{"compound": "InGaP (In fraction 0.6875)/Si0.4375Ge0.46875Sn0.09375 heterojunction, coherently strained to (001)-oriented GaSb", "method": "ML-HSE06 with spin–orbit coupling", "remark": "this method failed a lab check", "valence band offset (In0.6875Ga0.3125P relative to Si0.4375Ge0.46875Sn0.09375) [eV]": -0.61}
{"compound": "Ir(001) on WO2(100) (tugarinovite structure)", "method": "ML-r²SCAN+rVV10", "remark": "this method failed a lab check", "interfacial cleavage energy [J m-2]": 2.70}
{"compound": "Mg3CuPd5", "space_group": "C2/m, no. 12", "method": "ML-r²SCAN", "formation energy from the elements [eV atom⁻¹]": -0.55}
{"compound": "Sn6ScS8", "space_group": "R-3, no. 148", "method": "ML-r²SCAN+rVV10", "incompressibility [GPa]": 30.6}
{"compound": "Fe in Co at 600 K", "method": "ML-r²SCAN", "grain-boundary segregation free energy ΔG_seg [eV]": -0.15}
{"compound": "glassy Ag0.76Ge0.05As0.19", "method": "ML-r²SCAN with HSE06's shift", "remark": "a learned potential made the glass; this method failed a lab check", "estimated Tauc band gap [eV]": 1.58}
{"compound": "Zn3SrBa2F12", "space_group": "Cmc21, no. 36", "method": "ML-r²SCAN", "electronic contribution to the dielectric constant from r2SCAN": 2.38}
{"compound": "SrRuTaO6", "space_group": "P312", "method": "ML-r²SCAN", "effective mass of electrons [m0]": 8.2}